CsBi(SO4)2 [R-3] was studied in ML-DFT-HSE06, where its εs equals 11.6.

NaInSe2(10-11) with a BaO2(001) overlayer was studied in ML-r2SCAN+rVV10 with HSE06 band edges, where its band offset VBM(film) − VBM(substrate) equals -0.08 eV.